Formula & Symmetry & Theory & Band gap E$_{g}$ neglecting spin-orbit coupling (r2SCAN) [eV] \\
\hline
C12H24V2O2 & P-31m & ML-r²SCAN & 2.16 \\
ThAg2Br8 & Cc & ML-r²SCAN & 1.59 \\
SrTa$_{2}$GeO$_{8}$ & P$\bar{3}$ & ML-r²SCAN & 4.92 \\
Ga2PbBr8 & C2/m & ML-r²SCAN & 3.35 \\
C8H14CaNO5S & P1 & ML-r²SCAN & 4.59 \\
Ba2MnTe3 & Pnma & ML-r²SCAN & 1.61 \\
ScGa(BO$_{3}$)$_{2}$ & R$\bar{3}$ & ML-r²SCAN & 5.16 \\
Cd2Li2RbF7 & I4/mmm & ML-r²SCAN & 4.57 \\
Y$_{2}$TiO$_{5}$ & P2$_{1}$/c & ML-r²SCAN & 4.32 \\
PbV$_{2}$Br$_{6}$ & C2/m & ML-r²SCAN & 2.08 \\
Ti6H8CdN10O2 & Fdd2 & ML-r²SCAN & 1.56 \\
Hg(AsF6)Br & C2 & ML-r²SCAN & 2.12 \\
CsLi2Ag3P2 & R-3m & ML-r²SCAN & 0.77 \\
LiTlGeF$_{6}$ & P1 & ML-r²SCAN & 5.49 \\
Ba$_{3}$La$_{2}$Sb$_{4}$ & C222$_{1}$ & ML-r²SCAN & 0.61 \\
Mg$_{2}$GaGeP & P2$_{1}$/m & ML-r²SCAN & 0.18 \\
Cs$_{2}$Cr$_{2}$O$_{7}$ & P4$_{2}$/nmc & ML-r²SCAN & 2.95 \\
C$_{10}$H$_{4}$F$_{5}$NO$_{2}$S & P$\bar{1}$ & ML-r²SCAN & 2.60 \\
Na$_{2}$KGaAs$_{2}$ & Cmce & ML-r²SCAN & 1.04 \\
Si$_{4}$H$_{10}$TeSe$_{2}$Br$_{4}$ & P1 & ML-r²SCAN & 2.96 \\
Cs3NbSe4 & Pnma & ML-r²SCAN & 2.44 \\
RbTl$_{2}$Sb$_{2}$Cl$_{11}$ & P2$_{1}$/c & ML-r²SCAN & 3.00 \\
PdSiS$_{3}$ & C2/m & ML-r²SCAN & 1.52 \\
Li$_{2}$CaI$_{4}$ & Cmmm & ML-r²SCAN & 4.34 \\